Approximate values: calculated results with some random noise added.

Question: For a Σ11(113) grain boundary in Ir with Si in hole 1 and B in hole 2 and B in hole 3, in a 2-fold cell, what is the segregation energy per defect in approximate r²SCAN? Answer: about -1.0 eV.
Density functional theory with approximate r2SCAN (VASP, on a learned potential's structure, cutoff ev: 450, mesh ang: 32) puts the segregation energy per defect for the Ir Σ5(310) STGB with S_Ir at the loose site at about -2.41 eV.
The table lists the approximate r2SCAN (VASP, on a learned potential's structure, mesh ang: 32) segregation energy per defect for the Cu Σ5(310) grain boundary with P at interstitial site 1 as -0.8 eV.
Turning to the O-doped Ru (112̄1) GB (interstitial site 1), the approximate r²SCAN segregation energy per defect amounts to about -0.99 eV.
